ML-r2SCAN+SOC predicts that ordered Mg2Ge0.5Si0.5 (space group P4/mmm) has a spin splitting of the valence band of 0.00 meV.

ML-r2SCAN+SOC predicts that Sr24Hf5ZrO36 (space group P-3) has a spin splitting of the valence band of 0.00 meV.

ML-r2SCAN+SOC predicts that C9H12O3S (space group P21) has a spin splitting of the valence band of 0.01 meV.

ML-r2SCAN+SOC gives Cs4Rb3LiH8 (space group R-3m) a spin splitting of the valence band of 0.00 meV.

ML-r2SCAN+SOC predicts that AgTl2YCl6 (space group P21/c) has a spin splitting of the valence band of 0.00 meV.

ML-r2SCAN+SOC gives Ag3BiO3 (space group I41) a spin splitting of the valence band of 6.09 meV.

ML-r2SCAN+SOC predicts that KYZnCl6 (space group P-31c) has a spin splitting of the valence band of 0.00 meV.

ML-r2SCAN+SOC gives Tl4La3YS8 (space group R-3m) a spin splitting of the valence band of 0.00 meV.

ML-r2SCAN+SOC gives RbS2 (space group I-42d) a spin splitting of the valence band of 0.02 meV.

ML-r2SCAN+SOC gives ordered Mg2Ge0.5Sn0.5 (space group R-3m) a spin splitting of the valence band of 0.00 meV.

ML-r2SCAN+SOC predicts that Cs2Mg3Cl8 (space group C2/m) has a spin splitting of the valence band of 0.00 meV.

ML-r2SCAN+SOC predicts that Cd2ZnHfS5 (space group P1) has a spin splitting of the valence band of 0.38 meV.